Formula	Symmetry	Functional	Estimated electronic band gap [eV]
Zr2InTe4	C2/m, #12	ML-r2SCAN+rVV10	0.00